| compound | symmetry | system | functional | deepest defect level measured from the nearest band edge [eV] |
|---|---|---|---|---|
| MgRb2SiO4 | F-43m | vacancy on the Rb sublattice | ML-r2SCAN, against HSE06's band edges | 1.5 |
| W4Ba7O19 | C2/m | P-on-O substitution | ML-r2SCAN, against HSE06's band edges | 1.2 |
| boron phosphide (BP) | F-43m | F at an interstitial site | ML-r2SCAN, against HSE06's band edges | 0.7 |
| Nb7TaNa8O24 | R3 | Zr-on-Nb substitution | ML-r2SCAN, against HSE06's band edges | 1.0 |
| Al4SiGe4 | P6_3mc | Pd at an interstitial site | ML-r2SCAN, against HSE06's band edges | 0.25 |
| aluminum oxyfluoride (AlOF) | Pnma | N at an interstitial site | ML-r2SCAN, against HSE06's band edges | 3.3 |
| Sr2TiO4 | I4/mmm | As on Sr's site | ML-r2SCAN, against HSE06's band edges | 0.9 |
| Ge4SeS3 | P-1 | Ga-on-Ge substitution | ML-r2SCAN+rVV10, against HSE06's band edges | 0.5 |